Surrogate-model predictions

With ML-HSE06, we obtain for La on B's site next to Mn on B's site in h-BN in P63/mmc an Eb (neutral pair from neutral constituents, energy cost of separating the pair) of 1.03 eV.
With ML-estimated HSE06, we obtain for the chlorine–oxygen complex (Cl_N–Oᵢ) in AlN (aluminum nitride) an Eb ((Cl_N–Oᵢ)× formed from Cl_N•• + Oᵢ′′, energy cost of separating the pair) of 2.85 eV.
With ML-predicted HSE06, we obtain for the arsenic–fluorine complex (As_O–F_O) in baddeleyite-type hafnium oxide an Eb ((As_O–F_O)× formed from As_O′ + F_O•, energy cost of separating the pair) of 0.57 eV.
Calculations on Mn on Ti's site next to W on Sr's site in tetragonal SrTiO3 in I4/mcm with ML-HSE06 yield an Eb ((Mn_Ti–W_Sr)•••• formed from Mn_Ti× + W_Sr••••, energy cost of separating the pair) of 0.14 eV.
With estimated HSE06, we obtain for the boron–indium complex (B_C–In_Si) in β-silicon carbide an Eb ((B_C–In_Si)× formed from B_C× + In_Si×, energy cost of separating the pair) of 1.47 eV.
With estimated HSE06, we obtain for the cadmium–chromium complex (Cd_Ga–Crᵢ) in GaN (gallium nitride) an Eb ((Cd_Ga–Crᵢ)× formed from Cd_Ga′ + Crᵢ•, energy cost of separating the pair) of 0.92 eV.
With ML-HSE06, we obtain for the phosphorus–yttrium complex (P_Cu–Y_Cu) in Cu₂O (cuprous oxide) in Pn-3m an Eb ((P_Cu–Y_Cu)•• formed from P_Cu× + Y_Cu••, energy cost of separating the pair) of 0.6 eV.
With estimated HSE06, we obtain for the chlorine–manganese complex (Cl_S–Mn_Mo) in 2H-molybdenum disulfide an Eb (Fermi level at the conduction band minimum, energy cost of separating the pair) of 0.44 eV.
With ML-predicted HSE06, we obtain for the vacancy–lithium complex (V_Sn–Liᵢ) in tetragonal tin monoxide an Eb (Fermi level at the valence band maximum, energy cost of separating the pair) of 1.48 eV.
With ML-estimated HSE06, we obtain for zinc incorporated on the gallium sublattice next to a vanadium interstitial defect in CuAu-I ordered InGaAs₂ in P-4m2 (ordered alloy phase) an Eb (neutral pair from neutral constituents, energy cost of separating the pair) of 1.2 eV.
Calculations on the carbon–yttrium complex (C_N–Y_Si) in Si₂N₂O (disilicon dinitride oxide) in Cmc2₁ with ML-predicted HSE06 yield an Eb (Fermi level at the valence band maximum, energy cost of separating the pair) of 1.43 eV.
Calculations on the beryllium–chlorine complex (Be_Cd–Cl_Te) in CdTe (cadmium telluride) with ML-predicted HSE06 yield an Eb ((Be_Cd–Cl_Te)• formed from Be_Cd× + Cl_Te•, energy cost of separating the pair) of -0.03 eV.